Surrogate-model predictions

crystal	functional	remark	work of separation [J/m2]
tetragonal Pd4S (001) with a cubic YB12 (100) overlayer	ML-r²SCAN+rVV10	-	3.94
orthorhombic GeS (001) with a bcc K (100) overlayer	ML-r²SCAN+rVV10	this method failed a lab check: work of separation	0.79
P63/mmc Ti2InN(0001) on P-3m1 PdTe2(0001)	ML-r²SCAN+rVV10	-	3.06
tetragonal Cu2HgGeS4 (001) with a tetragonal FePt (001) overlayer	ML-r²SCAN+rVV10	this method failed a lab check: work of separation	2.86
monoclinic TaON (100) with a M-LiTa3O8 (110) overlayer	ML-r²SCAN+rVV10	-	0.94
PdCoO2 (01−12) covered by Zr (0001)	ML-r²SCAN+rVV10	this method has passed no lab check, and failed one on pairs that react	4.18
cubic SrF2 (111) with a cubic YZn (100) overlayer	ML-r²SCAN+rVV10	this method failed a lab check: work of separation	0.84
YTaO4 (−111) covered by Ni (001)	ML-r²SCAN+rVV10	this method failed a lab check: a work of adhesion's change between two substrates	1.47